Rough figures, taken from calculations and perturbed at random

crystal  symmetry  case  method  remark  result
4H-SiC  P6_3mc  silicon-site gallium paired with silicon-site vanadium  approximate HSE06  -  binding energy (positive if they attract) (between neutral defects) 1.43 eV
LaAlO3  R-3c  Ca migration by the interstitial mechanism, rhombohedral, charge +2  approximate r²SCAN  -  migration barrier (along [1 2 -1]) 1.03 eV
monoclinic HfO2  -  diffusion of interstitial phosphorus, q=+5  approximate r²SCAN  -  migration barrier (within the (1 0 0) plane) 2.07 eV
α-CaF2  -  vacancy–hydrogen complex (V(Ca)–H(i))  approximate HSE06  the host may rearrange around v_Ca–H_i(+1); the host may rearrange around v_Ca(0)  binding energy (positive if they attract) (v_Ca(0) + H_i(+1) → v_Ca–H_i(+1)) 1.32 eV
bixbyite In2O3  -  zinc–fluorine complex (Zn(In)–F(i))  approximate HSE06  Zn_In–F_i(+1) can rearrange into a lower defect; Zn_In–F_i(0) can rearrange into a lower defect; the host may rearrange around Zn_In–F_i(0); Zn_In–F_i can rearrange into a lower defect  transition level above valence band (+1/0) -0.09 eV
monoclinic ZrO2  -  fluorine–hafnium complex (F(O)–Hf(Zr))  approximate HSE06  -  binding energy (positive if they attract) (between neutral defects) 0.33 eV
AlN  -  oxygen–vacancy complex (O(N)–V(N))  approximate HSE06  -  transition level below conduction band (+2/+1) 2.21 eV
α-quartz SiO2  -  carbon–potassium complex (C(Si)–K(i))  approximate HSE06  -  binding energy (positive if they attract) (C_Si(+1) + K_i(+1) → C_Si–K_i(+2)) 0.02 eV
GaAs  -  oxygen–vacancy complex (O(As)–V(As))  approximate HSE06  the host may rearrange around O_As–v_As(0); O_As–v_As can rearrange into a lower defect; v_As can rearrange into a lower defect  binding energy (positive if they attract) (Fermi level at mid-gap) 0.34 eV
hexagonal La2O3  P-3m1  interstitial O next to interstitial O  approximate HSE06  -  transition level below conduction band (0/-2) 3.49 eV
ordered Hf0.5Zr0.5O2  Pc  lanthanum–scandium complex (La(Zr)–Sc(Hf)), an ordered alloy  approximate HSE06  -  binding energy (positive if they attract) (La_Zr(0) + Sc_Hf(0) → La_Zr–Sc_Hf(0)) 0.97 eV
β-Ga2O3  C2/m  aluminum–lithium complex (Al(Ga)–Li(Ga))  approximate HSE06  -  binding energy (positive if they attract) (between neutral defects) -0.54 eV
θ-Al2O3  C2/m  Mg on Al's site next to Mg on Al's site  approximate HSE06  -  binding energy (positive if they attract) (Fermi level at the valence band's top) 0.1 eV
zinc-blende GaSb  F-43m  Si on Sb's site next to a vacancy of Ga  approximate HSE06  Si_Sb–v_Ga can rearrange into a lower defect  binding energy (positive if they attract) (Si_Sb(-1) + v_Ga(-1) + h⁺ → Si_Sb–v_Ga(-1)) -0.04 eV
GaN  -  oxygen–hydrogen complex (O(N)–H(i))  approximate HSE06  -  binding energy (positive if they attract) (between neutral defects) 1.47 eV
wurtzite ZnO  P63mc  Li on Zn's site next to Na on Zn's site  approximate HSE06  Li_Zn probably holds its hole too weakly here; a level of Na_Zn may be missing  binding energy (positive if they attract) (Fermi level at the conduction band's bottom) -0.46 eV
tetragonal GeO2  -  aluminum–nitrogen complex (Al(Ge)–N(O))  approximate HSE06  -  binding energy (positive if they attract) (Al_Ge(-1) + N_O(-1) → Al_Ge–N_O(-2)) -0.59 eV